# Neural-network predictions for real and hypothetical materials

| formula | symmetry | method | effective mass of electrons [mₑ] |
|---|---|---|---|
| orthorhombic LiCsCa2Cl6 | C222, No. 21 | ML-r2SCAN+rVV10 | 0.61 |